Machine-learning estimates, not calculations

Q: What does ML-r²SCAN+rVV10 give for LiGa(111) (Fd-3m) covered by Hf3Al3C5(0001) (P63/mmc)?
A: The work of separation is 1.64 J/m².